Estimated by a model fitted to DFT

formula, space group, case, theory, result
ceria (CeO₂), -, (Re_Ce–Beᵢ) defect complex, surrogate DFT-HSE06, pairing energy for Re_Ce⁺ + Beᵢ²⁺ -> (Re_Ce–Beᵢ)³⁺ (positive if bound) 0.37 eV
beta-Si3N4, P63/m, Fe on Si's site next to Sn on Si's site, ML-estimated DFT-HSE06, pairing energy for Fe_Si⁺ + Sn_Si⁰ -> (Fe_Si–Sn_Si)⁺ (positive if bound) 0.12 eV
beta-gallium oxide, C2/m, (Lu_Ga–Mg_Ga) defect complex, surrogate DFT-HSE06, pairing energy for Lu_Ga⁰ + Mg_Ga⁰ -> (Lu_Ga–Mg_Ga)⁰ (positive if bound) 0.1 eV
bixbyite indium oxide, -, (C_O–Sr_In) defect complex, ML-DFT-HSE06, pairing energy for C_O⁶⁺ + Sr_In⁻ -> (C_O–Sr_In)⁵⁺ (positive if bound) 2.97 eV